Estimated by a model fitted to DFT

rhombohedral ZnSnF$_{6}$(11$\bar{2}$0)/monoclinic SnNb$_{2}$O$_{6}$(001) stack by ML-r2SCAN+rVV10 -> interface separation energy 0.82 J/m^2
orthorhombic SrSn(010)/trigonal BeF$_{2}$(10$\bar{1}$0) stack by ML-r2SCAN+rVV10 (remark: this method failed a lab check: work of separation) -> interface separation energy 1.09 J/m^2
cubic Pd(100)/tetragonal Ga$_{2}$Te$_{5}$(100) stack by ML-r2SCAN+rVV10 (remark: this method failed a lab check: work of separation) -> interface separation energy 2.49 J/m^2
cubic RbCl(110)/hexagonal BN(0001) stack by ML-r2SCAN+rVV10 -> interface separation energy 0.24 J/m^2
hexagonal Hf(10$\bar{1}$1)/hexagonal WN(0001) stack by ML-r2SCAN+rVV10 -> interface separation energy 5.73 J/m^2
cubic Sr$_{3}$SnO(100)/cubic CuBr(110) stack by ML-r2SCAN+rVV10 (remark: this method failed a lab check: work of separation) -> interface separation energy 1.3 J/m^2
Cmcm NiB(010) on Ibam Ti6Ge5(110) by ML-r2SCAN+rVV10 -> interface separation energy 3.04 J/m^2
orthorhombic CaPtO$_{3}$(010)/orthorhombic Ag$_{5}$SbS$_{4}$(010) stack by ML-r2SCAN+rVV10 -> interface separation energy 1.02 J/m^2
cubic ScAl$_{3}$(100)/cubic TmTl(110) stack by ML-r2SCAN+rVV10 -> interface separation energy 1.99 J/m^2
cubic ZrB$_{12}$(100)/cubic Ta$_{3}$Al$_{2}$C(100) stack by ML-r2SCAN+rVV10 -> interface separation energy 4.96 J/m^2
tetragonal LaCuOS(001)/tetragonal InGaAs$_{2}$(001) [zincblende (100)] stack by ML-r2SCAN+rVV10 -> interface separation energy 1.46 J/m^2
tetragonal MgSb$_{2}$O$_{6}$(101)/monoclinic ScNbO$_{4}$(010) stack by ML-r2SCAN+rVV10 -> interface separation energy 1.09 J/m^2
cubic CoAl(100)/tetragonal In(101) stack by ML-r2SCAN+rVV10 -> interface separation energy 3.92 J/m^2
tetragonal WSi$_{2}$(110)/cubic AuZn(111) stack by ML-r2SCAN+rVV10 -> interface separation energy 2.72 J/m^2
orthorhombic Co$_{2}$Si(100)/orthorhombic NaMgF$_{3}$(001) stack by ML-r2SCAN+rVV10 (remark: this method failed a lab check: work of separation) -> interface separation energy 0.88 J/m^2
cubic Co(110)/tetragonal TiSb$_{2}$(101) stack by ML-r2SCAN+rVV10 -> interface separation energy 3.2 J/m^2
P-3m1 Ag2F(01-11) on P42/ncm AuI(001) by ML-r2SCAN+rVV10 (remark: this method failed a lab check: work of separation) -> interface separation energy 0.42 J/m^2
Pm-3m TbMg(111) on P-3m1 HfTe2(0001) by ML-r2SCAN+rVV10 -> interface separation energy 1.8 J/m^2
Pnma TiB(001) on Pnma LaYO3(110) by ML-r2SCAN+rVV10 (remark: this method failed a lab check: work of separation) -> interface separation energy 2.38 J/m^2
hexagonal MoN(10$\bar{1}$0)/tetragonal Mn$_{2}$Au(110) stack by ML-r2SCAN+rVV10 -> interface separation energy 2.82 J/m^2
Fm-3m Ir(100) on C2/c Li3TaO4(001) by ML-r2SCAN+rVV10 (remark: this method failed a lab check: work of separation) -> interface separation energy 1.37 J/m^2
cubic HfRu(110)/cubic YPtSb(110) stack by ML-r2SCAN+rVV10 (remark: this method failed a lab check: work of separation) -> interface separation energy 3.47 J/m^2
cubic MgCu$_{2}$(110)/cubic Pd$_{3}$Sn(111) stack by ML-r2SCAN+rVV10 -> interface separation energy 2.73 J/m^2
orthorhombic SrRuO$_{3}$(010)/cubic CaS(100) stack by ML-r2SCAN+rVV10 (remark: this method failed a lab check: work of separation) -> interface separation energy 2.48 J/m^2